## NbHf<sub>2</sub>Ba<sub>3</sub>KO<sub>10</sub> (space group Amm2, no. 38)
ML-r2SCAN results
ε<sub>∞</sub>: 4.23

## SrYB5O9Cl·H2O (space group P1)
ML-r2SCAN results
ε<sub>∞</sub>: 2.92

## Hg<sub>3</sub>ZnRbF<sub>11</sub> (space group Cmce, no. 64)
ML-r2SCAN0 results
ε<sub>∞</sub>: 3.13

## La<sub>3</sub>SbO<sub>7</sub> (space group Pnma, no. 62)
ML-HSE06 results
ε<sub>∞</sub>: 3.93

## Pd<sub>4</sub>Cu<sub>3</sub>Co<sub>3</sub>Mn<sub>2</sub>O<sub>18</sub> (space group Pna2<sub>1</sub>, no. 33)
ML-PBEsol+U results
ε<sub>∞</sub>: 12.3

## V<sub>2</sub>SrBa<sub>2</sub>O<sub>8</sub> (space group R3m, no. 160)
ML-r2SCAN results
ε<sub>∞</sub>: 3.64

## magnesium indium selenide (space group Fd-3m, no. 227)
ML-r2SCAN results
ε<sub>∞</sub>: 6.98

## BaGe<sub>2</sub>O<sub>4</sub> (space group Pna2<sub>1</sub>, no. 33)
ML-r2SCAN results
ε<sub>∞</sub> (r2SCAN): 3.44

## W<sub>3</sub>FeMg<sub>4</sub>O<sub>12</sub> (space group P-1, no. 2)
ML-r2SCAN and HSE06 results
ε<sub>∞</sub>: 5.05

## gadolinium metaborate (space group Pca2<sub>1</sub>, no. 29)
ML-r2SCAN results
ε<sub>∞</sub>: 3.39

## Zn3(BO3)(PO4) (space group Pna21)
ML-r2SCAN results
ε<sub>∞</sub> (r2SCAN): 3.09

## CrNaF<sub>6</sub> (space group Pnma, no. 62)
ML-HSE06 results
ε<sub>∞</sub>: 2.29

## CuCrWO6 (space group P42nm)
ML-HSE06 results
ε<sub>∞</sub>: 9.1

## Ba29Al2Zn4B2O38 (space group Pmmm)
ML-r2SCAN results
ε<sub>∞</sub>: 4.11

## NaNO (space group P2<sub>1</sub>/c, no. 14)
ML-HSE06 results
ε<sub>∞</sub>: 2.40

## ZrCuLa<sub>3</sub>S<sub>7</sub> (space group P6<sub>3</sub>, no. 173)
ML-r2SCAN results
ε<sub>∞</sub>: 7.31

## Mo<sub>2</sub>RuLiO<sub>8</sub> (space group P-1, no. 2)
ML-HSE06 results
ε<sub>∞</sub>: 4.75

## Cs2ZnBi2S5 (space group C222_1)
ML-r2SCAN results
ε<sub>∞</sub> (r2SCAN): 6.40

## FeAcSi<sub>2</sub>O<sub>7</sub> (space group C2/m, no. 12)
ML-r2SCAN+U and HSE06 results
ε<sub>∞</sub>: 3.33

## Li<sub>8</sub>GeO<sub>3</sub>N<sub>2</sub> (space group C2, no. 5)
ML-r2SCAN results
ε<sub>∞</sub>: 3.44

## Cd<sub>3</sub>Dy<sub>2</sub>SrS<sub>7</sub> (space group P2<sub>1</sub>/c, no. 14)
ML-r2SCAN and r2SCAN+rVV10 results
ε<sub>∞</sub>: 5.84

## WInN<sub>3</sub> (space group C2/c, no. 15)
ML-HSE06 results
ε<sub>∞</sub>: 6.12

## V<sub>7</sub>Ga<sub>8</sub>ZnO<sub>24</sub> (space group P-3m1, no. 164)
ML-HSE06 results
ε<sub>∞</sub>: 4.69

## yttrium sesquitelluride (space group R-3c, no. 167)
ML-r2SCAN results
ε<sub>∞</sub> (r2SCAN): 8.00